Estimated by a model fitted to DFT

compound, symmetry, system, functional, migration barrier [eV]
polar orthorhombic hafnium oxide, -, "interstitial W diffusion, charge state +3", estimated HSE06 hybrid DFT, 3.14
β-silicon nitride, -, "vacancy-mediated S diffusion on the N sublattice, charge state 0", estimated r2SCAN meta-GGA, 5.3
monoclinic zirconia, -, "interstitial vanadium diffusion, charge state +3", estimated HSE06 hybrid DFT, 2.3
wurtzite zinc oxide, -, "vacancy-mediated Fe diffusion on the Zn sublattice, charge state -3", estimated r2SCAN meta-GGA, 0.94
bcc molybdenum, -, vacancy-mediated N diffusion on the Mo sublattice, ML-estimated r2SCAN meta-GGA, 1.45
4H-silicon carbide, -, "vacancy-mediated Cd diffusion on the Si sublattice, charge state -2", ML-r2SCAN meta-GGA, 3.85
AlN, P63mc, "Hf migration by the interstitial mechanism, wurtzite, charge +4", ML-r2SCAN meta-GGA, 2
zincblende zinc selenide, -, "vacancy-mediated C diffusion on the Se sublattice, charge state -2", ML-predicted HSE06 hybrid DFT, 2.36
rocksalt tantalum carbide, -, vacancy-mediated Re diffusion on the Ta sublattice, surrogate r2SCAN meta-GGA, 4.85
zincblende aluminum arsenide, -, "interstitial Au diffusion, charge state -1", ML-predicted r2SCAN meta-GGA, 0.8
diamond-cubic silicon, -, "vacancy-mediated F diffusion on the Si sublattice, charge state +1", estimated HSE06 hybrid DFT, 3
zincblende indium phosphide, -, "interstitial Re diffusion, charge state +1", estimated HSE06 hybrid DFT, 1.2
β-gallium oxide, -, "interstitial Zn diffusion, charge state 0", ML-predicted r2SCAN meta-GGA, 0.4
zincblende boron arsenide, -, "interstitial Ru diffusion, charge state 0", ML-estimated HSE06 hybrid DFT, 1.53
bixbyite yttrium oxide, -, "interstitial Ar diffusion, charge state 0", ML-estimated r2SCAN meta-GGA, 1.35
corundum alumina, -, "vacancy-mediated Ta diffusion on the Al sublattice, charge state -1", ML-HSE06 hybrid DFT, 2.75
orthorhombic disilicon dinitride oxide, -, "interstitial As diffusion, charge state 0", estimated r2SCAN meta-GGA, 0.66
bixbyite scandium oxide, -, "vacancy-mediated Fe diffusion on the Sc sublattice, charge state +2", ML-HSE06 hybrid DFT, 2.63
rhombohedral yttrium oxyfluoride, -, "vacancy-mediated Ti diffusion on the Y sublattice, charge state -2", surrogate r2SCAN meta-GGA, 3.08
rhombohedral lanthanum aluminate, -, "interstitial As diffusion, charge state +5", ML-r2SCAN meta-GGA, 2.75
zincblende zinc telluride, -, "vacancy-mediated S diffusion on the Te sublattice, charge state +1", surrogate r2SCAN meta-GGA, 1.74
GeO2, P42/mnm, "B migration by the interstitial mechanism, rutile, charge +3", ML-estimated HSE06 hybrid DFT, 0.99
zincblende cadmium telluride, -, "interstitial Ru diffusion, charge state +3", ML-predicted HSE06 hybrid DFT, 0.99
tetragonal tin monoxide, -, "interstitial Ta diffusion, charge state +5", ML-r2SCAN meta-GGA, 1.37